- amorphous (MgO)0.533(Al2O3)0.212(SiO2)0.255: ML-HSE06 (remark: a learned potential made the glass) predicted gap with tail states 5.07 eV
- amorphous Si0.65Y0.25La0.1O1.26N0.38: ML-r2SCAN (remark: a learned potential made the glass) predicted gap with tail states 3.62 eV
- amorphous SiO2–TiO2 (68 mol% SiO2, 32 mol% TiO2): ML-r2SCAN (remark: a learned potential made the glass) predicted gap with tail states 3.48 eV
- amorphous Si12S88 (at.%): ML-HSE06 (remark: a learned potential made the glass) predicted gap without tail states 3.42 eV
- amorphous (TiO2)0.615(SiO2)0.344(La2O3)0.042: ML-HSE06 (remark: a learned potential made the glass) predicted gap with tail states 4.30 eV
- amorphous Mg59Al22Si19 oxide: ML-r2SCAN (remark: a learned potential made the glass) predicted gap with tail states 3.87 eV
- amorphous Ge23Si12Se55S10: ML-HSE06 (remark: a learned potential made the glass) predicted gap without tail states 2.41 eV
- amorphous (Al2O3)0.689(Y2O3)0.252(TiO2)0.058: ML-HSE06 (remark: a learned potential made the glass) predicted gap with tail states 4.87 eV
- amorphous Ge33Ga67: ML-r²SCAN+D3 (remark: a learned potential made the glass) predicted gap without tail states 1.59 eV
- amorphous La88As12 oxide: ML-r2SCAN (remark: a learned potential made the glass) predicted gap with tail states 3.65 eV
- amorphous SiO2–SrO–TiO2 (86 mol% SiO2, 10 mol% SrO, 4 mol% TiO2): ML-HSE06 (remark: a learned potential made the glass) predicted gap with tail states 4.87 eV
- amorphous Se51Y26Sr23 oxynitride with 35% N: ML-HSE06 (remark: a learned potential made the glass) predicted gap with tail states 3.52 eV
- amorphous Ge11Sb23Se66 (at.%): ML-HSE06 (remark: a learned potential made the glass) predicted gap without tail states 2.00 eV
- amorphous Si9S91 (at.%): ML-HSE06 (remark: a learned potential made the glass) predicted gap without tail states 3.41 eV
- amorphous (Y2O3)0.397(SiO2)0.473(Sc2O3)0.13: ML-r2SCAN (remark: a learned potential made the glass) predicted gap with tail states 4.45 eV
- amorphous Si86Ti14 oxide: ML-HSE06 (remark: a learned potential made the glass) predicted gap with tail states 5.32 eV